I4/mmm Ca4P2O(001) on Fm-3m BaS(100)
functional: ML-r²SCAN+rVV10
remark: this method failed a lab check
work per unit area to separate the interface into two free surfaces: 0.65 J/m²